Estimates, from a fitted model

# ML-estimated a lattice parameter [Å]; ML-estimated formation enthalpy [eV/at.]; ML-estimated Debye temperature Θ_D [K]; ML-estimated shear modulus [GPa]
Fm-3m Mg6As7Pt16, 8.35 -0.58 200 42
Al2SnSb2O6F2 (#141), 8.83 -2.47 380 40
P6/mmm Gd0.1Y0.9Co5, 5.617 -0.15 360 54
CaGe(BO3)2 (#148), 4.727 -2.70 670 76
Rb3ErSi2O7 (#193), 8.49 -3.00 360 37
R-3c In1.86Fe0.14O3, 7.26 -1.86 420 65
Pb4Co(ReO6)2 (#166), 5.465 -1.46 210 28
Pd21Ag25 intermetallic (#167), 4.063 -0.10 260 45
BaBi intermetallic (#225), 7.74 -1.05 140 16
Nb3Pt0.3Au0.7 intermetallic (#223), 5.450 -0.20 280 79
niobium barium oxide Nb4BaO11 (#146), 6.86 -2.98 390 48
zinc platinum sulfide ZnPt6S (#221), 4.055 -0.26 230 62
tantalum titanium aluminum carbide Ta0.51Ti2.49Al0.77C2 (#194), 3.056 -0.86 660 130
Cs5.9Na0.1K3GaSb4 (#194), 10.98 -0.57 120 6.5
P-3m1 BaNa2V2ZnO8, 5.565 -2.52 380 33
Pm-3m YCo, 3.441 -0.16 300 35